ML-r2SCAN+rVV10 predicts that BeZrBaF8 [Pna21] has an electron effective mass m* of 27 m_0.